Estimates, from a fitted model

Columns: ML-estimated volume per atom [Å³ per atom]; ML-estimated highest zone-center phonon frequency [cm⁻¹]
Pb2F3Co7O14 (C2/m) = 11.23 773
Ce3Br2N4 = 18.57 745
Li22Sb3Au3 = 17.50 396
SrGa4Sb = 23.9 209
Ba3HLi = 38.9 391
CoGe7HNO5F2 = 15.63 1293
LiCd0.6Co5.4Ge6 = 13.82 405
LaCoS3 = 19.31 366
Cs2CoH6As2O8 = 13.96 2375
AlH5P2BiS9N (P21/c) = 18.69 1906
KEuN2O9 = 14.12 1445
Cs3GaAg10Hg3F22 = 16.59 515
Ag5Si2MnF15 = 13.39 739
BaLiB0.98Sc0.02O3 = 12.50 1266
NaAl3H4BrO4 = 12.98 2484
Lu4V22Te16Ir2Pd3 = 19.66 303
BaAsPt = 25.6 215
NaSn8As2O8F11 = 16.86 799
LaMn2Bi2 = 27.2 194
LiZnAlO3 = 10.72 767
NaB4.2C1.8Cl6 = 20.2 1361
SrY6Si3B6O24F2 = 10.85 1333
BaK3Ag7S6 = 23.8 275
MgErRbTe3 = 34.8 212